Surrogate-model predictions

compound & symmetry & system & method & remark & result \\
\hline
4H-SiC & P63mc & F on C's site next to interstitial Be & ML-HSE06 & - & complex binding energy for total charge +3 0.15 eV \\
monoclinic HfO2 & - & S occupying one O site and substitutional P on the Hf site on neighbouring sites & ML-predicted HSE06 & shallow levels aren't counted & location of ε(-1/-3) above the valence band edge 5.02 eV \\
monoclinic ZrO2 & P21/c & one O atom in an interstitial position immediately neighbouring Mg occupying one Zr site & ML-estimated HSE06 & shallow levels aren't counted & transition level above valence band (-2/-4) 2.93 eV \\